1. (113)-oriented orthorhombic Y2ThSiON4 surface [Fmm2], from the bulk band edges: ML-HSE06 ionisation energy 4.75 eV
2. Sr5CaSe6 [C2/m], (10-1) surface, from the bulk band edges: ML-r2SCAN+rVV10 ionisation energy 4.79 eV
3. (11-1)-oriented monoclinic Ba2Cu(BO3)2 surface [Cc], from the bulk band edges: ML-HSE06 ionisation energy 5.38 eV
4. (11-3)-oriented triclinic Sr4MgZnO6 surface [P-1], from the bulk band edges: ML-HSE06 ionisation energy 4.67 eV
5. (011)-oriented triclinic Y4PtO4(PO4)3 surface [P1], from the bulk band edges: ML-r2SCAN ionisation energy 6.77 eV
6. triclinic MoO(PtO4) [P-1], (01-1)-oriented surface, from the bulk band edges: ML-r2SCAN+U ionisation energy 7.45 eV
7. (110)-oriented tetragonal CoAs2O6 surface [P4_2/mnm], from the bulk band edges: ML-r2SCAN+U ionisation energy 7.83 eV
8. (011)-oriented orthorhombic Al7Ga5Sb8As4 surface [Pmm2], from the bulk band edges: ML-r2SCAN+rVV10 ionisation energy 4.81 eV
9. (001)-oriented orthorhombic TlNd2CuS4 surface [Cmcm], from the bulk band edges: ML-r2SCAN (remark: 4f levels left out) ionisation energy 5.02 eV
10. (001)-oriented tetragonal ZnP2 surface, from the bulk band edges: ML-r2SCAN ionisation energy 5.14 eV
11. MgBeO2 [I-42d], (103) surface, from the bulk band edges: ML-r2SCAN ionisation energy 6.44 eV
12. (010)-oriented orthorhombic TiF4 surface [Fdd2], from the bulk band edges: ML-HSE06 ionisation energy 12.06 eV
13. (310)-oriented orthorhombic CaI2 surface [Pbcn], from the bulk band edges: ML-r2SCAN+rVV10 ionisation energy 6.84 eV
14. triclinic W18O53(O2) [P-1], (01-1)-oriented surface, from the bulk band edges: ML-HSE06 ionisation energy 8.86 eV
15. (101)-oriented triclinic C14H13CuN2O6P surface [P-1], from the bulk band edges: ML-HSE06 ionisation energy 6.78 eV
16. (100)-oriented triclinic LiAs15 surface [P-1], from the bulk band edges: ML-r2SCAN+rVV10 ionisation energy 4.88 eV
17. Y2WO6 [P42/mnm], (001) surface, from the bulk band edges: ML-HSE06 ionisation energy 5.49 eV
18. Sb12SiO20 [I23], (110) surface, from the bulk band edges: ML-HSE06 ionisation energy 6.09 eV
19. Ag2Be17S18 [P-421m], (101) surface, from the bulk band edges: ML-HSE06 ionisation energy 5.94 eV
20. SiSe2 [P-3m1], (01-12) surface, from the bulk band edges: ML-r2SCAN+rVV10 ionisation energy 6.10 eV
21. (100)-oriented orthorhombic La4As2O3S6 surface [Iba2], from the bulk band edges: ML-HSE06 ionisation energy 5.72 eV
22. (71-1)-oriented monoclinic Ba2Cd6O13 surface [C2/m], from the bulk band edges: ML-r2SCAN+U ionisation energy 4.74 eV
23. (213)-oriented tetragonal Fr2CuCl5 surface [I4mm], from the bulk band edges: ML-HSE06 ionisation energy 7.03 eV
24. (010)-oriented monoclinic SnSbO3F surface [P2_1/c], from the bulk band edges: ML-HSE06 ionisation energy 6.82 eV